Machine-learning estimates, not calculations

Crystal & Space group & Case & Functional & Result \\
\hline
Hf0.5Zr0.5O2 in hafnia's polar orthorhombic form, with Hf and Zr in alternate (001) planes & - & strontium replacing a hafnium atom next to interstitial manganese & surrogate HSE06 & Fermi-level-dependent binding energy at the conduction band's bottom -0.16 eV \\
monoclinic ZrO2 & - & W_Zr substitution paired with a H_i interstitial & ML-predicted HSE06 & pair binding energy (W_Zr(-1) + H_i(-1) → W_Zr–H_i(-2)) 0.04 eV \\
wurtzite ZnO & P63mc & extra, interstitial cobalt atom beside substitutional sodium on the zinc sublattice & surrogate HSE06 & pair binding energy at total charge +2 1.94 eV \\
monoclinic HfO2 & - & extra, interstitial O atom beside P substituting for O & surrogate HSE06 & binding energy evaluated at mid-gap 2.78 eV \\
wurtzite GaN & - & substitutional Y on the Ga site next to a single Na atom replacing Ga & estimated HSE06 & binding energy with the Fermi level at mid-gap 0 eV \\
CuAu-type InGaAs2 & - & Y in place of one In atom beside substitutional Mn on the In sublattice, an ordered alloy & estimated HSE06 & energy lowering upon pairing, Mn_In(-1) + Y_In(0) → Mn_In–Y_In(-1) 0.04 eV \\
InGaZnO4 & P2/m & B_Zn-Y_Ga complex, an ordered alloy & ML-predicted HSE06 & complex binding energy with E_F at mid-gap 0.36 eV \\
sphalerite ZnTe & - & single Y atom replacing Zn paired with one Sn atom in place of a host Zn atom at nearest-neighbour distance & ML-predicted HSE06 & charge-conserving binding energy for Sn_Zn(0) + Y_Zn(+1) → Sn_Zn–Y_Zn(+1) 0.19 eV \\
c-Si & - & complex of an extra, interstitial Co atom and a Cu interstitial & ML-HSE06 & binding energy, neutral complex from neutral partners 0.64 eV \\
zinc-blende GaAs & F-43m & Ge_Ga substitution beside Ga on the As site & estimated HSE06 & binding energy of the 0 complex 0.84 eV \\
rock-salt MgO & - & nearest-neighbor pair of interstitial Mn and Se on the O site & estimated HSE06 & binding energy (attraction positive) for Se_O(0) + Mn_i(-1) → Se_O–Mn_i(-1) 0.43 eV \\
bulk 2H-WSe2 & - & Ti occupying one W site next to substitutional Re on the W site & surrogate HSE06 & fixed-charge binding energy (q = 0) 0.44 eV \\